Zn0.5625Cd0.25Mg0.1875Te/MgSeTe (37.5% Te) interface on a (001) In0.75Al0.25As substrate by ML-HSE06 with spin–orbit coupling (remark: this method failed a lab check) => E_c(MgSe0.625Te0.375) - E_c(Zn0.5625Cd0.25Mg0.1875Te) -0.05 eV
In0.0625Ga0.9375As/In0.5Ga0.5As on GaAs(001) by ML-HSE06 with spin–orbit coupling (remark: this method failed a lab check) => E_c(In0.5Ga0.5As) - E_c(In0.0625Ga0.9375As) -0.27 eV
Hg0.1875Mg0.8125S0.4375Se0.1875Te0.375/InAsP (68.75% P) interface on a (001) ZnTe substrate by ML-HSE06 with spin–orbit coupling (remark: this method failed a lab check) => E_c(InAs0.3125P0.6875) - E_c(Hg0.1875Mg0.8125S0.4375Se0.1875Te0.375) -0.59 eV
AlGaSb (87.5% Al)/Zn0.9375Mg0.0625Se0.25Te0.75 interface on a (001) GaSb substrate by ML-HSE06 with spin–orbit coupling (remark: this method failed a lab check) => E_c(Zn0.9375Mg0.0625Se0.25Te0.75) - E_c(Al0.875Ga0.125Sb) -0.26 eV